# Properties predicted by machine learning for real and hypothetical materials

When CaScAu4Ga2 (R-3m) is calculated with ML-DFT-r2SCAN, the plasma frequency is 5.46 eV. When CGe2Y6 (P2_1/c) is calculated with ML-DFT-r2SCAN, the plasma frequency is 1.23 eV. We ran ML-DFT-r2SCAN on La3RuPt3Sn2 (P-62m) and found that its plasma frequency is 2.83 eV. When lanthanum palladium silicide (La4PdSi2) (Cmcm) is calculated with ML-DFT-r2SCAN, the plasma frequency is 1.78 eV. When KTa7O9 (Pm-3m) is calculated with ML-DFT-r2SCAN, the plasma energy in r2SCAN is 3.04 eV. We ran ML-DFT-r2SCAN on the Ti-Cu-Pd-Au compound Ti2CuPdAu2 (P6_3/mmc) and found that its plasma frequency is 2.89 eV. When Al7SrTiY2Zn (Cm) is calculated with ML-DFT-r2SCAN, the plasma frequency is 2.62 eV. We ran ML-r2SCAN+rVV10 on W4CuSi7 (I4/mmm) and found that its plasma frequency is 3.16 eV. We ran ML-r2SCAN+rVV10 on SbTe5Y5 (C2/m) and found that its plasma frequency is 3.29 eV. When the Sc-Au-In compound Sc5Au2In4 (Pbam) is calculated with ML-DFT-r2SCAN, the plasma frequency is 2.89 eV. When the Sn-Co-Ti compound SnCoTi2 (R-3m) is calculated with ML-DFT-r2SCAN, the plasma frequency is 2.29 eV. We ran ML-DFT-r2SCAN on Mn2Nb4In3Mo2 (Pm) and found that its plasma frequency is 2.33 eV. We ran ML-DFT-r2SCAN on Sc4SnTe2S (P2/m) and found that its plasma frequency is 3.06 eV. When rubidium palladium hydride (RbPdH2) (Cmcm) is calculated with ML-DFT-r2SCAN, the plasma frequency is 3.10 eV. When cobalt palladium boride (Co2Pd6B) (Fm-3m) is calculated with ML-DFT-r2SCAN, the plasma frequency is 3.62 eV. When the Hf-Cu-Zn compound HfCu2Zn3 (P4/mmm) is calculated with ML-DFT-r2SCAN, the plasma frequency is 6.06 eV. We ran ML-DFT-r2SCAN on the La-Ag compound La5Ag3 (P4/mmm) and found that its plasma frequency is 3.40 eV. When the Pd-Cu-Sn compound Pd2CuSn6 (C2/m) is calculated with ML-DFT-r2SCAN, the plasma frequency is 4.88 eV. When cobalt platinum phosphide (CoPt3P8) (R-3) is calculated with ML-DFT-r2SCAN, the plasma frequency is 2.18 eV. When hafnium germanide (HfGe) (P4/mmm) is calculated with ML-DFT-r2SCAN, the plasma frequency is 5.88 eV. When vanadium molybdenum nitride (V3MoN4) (Fmm2) is calculated with ML-DFT-r2SCAN, the plasma frequency is 3.22 eV. When InNi3Pt6Sb6Sn2 (P-62m) is calculated with ML-DFT-r2SCAN, the plasma frequency is 4.01 eV. We ran ML-DFT-r2SCAN on the Ba-Mg-Cu-Zn compound Ba2Mg6CuZn (Fm-3m) and found that its plasma frequency is 3.22 eV. We ran ML-DFT-r2SCAN on the Y-Mg-Ni-V compound Y2MgNi4V3 (P-4m2) and found that its plasma frequency is 2.27 eV. We ran ML-DFT-r2SCAN on BaMg9Ag2 (P-3m1) and found that its plasma frequency is 4.06 eV. We ran ML-DFT-r2SCAN on La6MgAl4Zn9Si2Ag8 (P-4m2) and found that its plasma frequency is 3.92 eV. When Sc3ZnN (Imma) is calculated with ML-DFT-r2SCAN, the plasma frequency is 0.79 eV. We ran ML-r2SCAN+rVV10 on barium copper manganese telluride (BaCuMnTe3) (Pmmm) and found that its plasma frequency is 2.26 eV. We ran ML-DFT-r2SCAN on SiZr3 (Pmm2) and found that its plasma frequency is 3.02 eV. When the Ba-Mn-Zn-Ga compound Ba2Mn4ZnGa3 (I4/mmm) is calculated with ML-DFT-r2SCAN, the plasma frequency is 2.07 eV. When the Mn-Ni-Ir compound Mn4NiIr (I422) is calculated with ML-DFT-r2SCAN, the plasma frequency is 2.61 eV. When the Sr-Mn-Ga compound Sr2MnGa (Fm-3m) is calculated with ML-DFT-r2SCAN, the plasma frequency is 3.31 eV.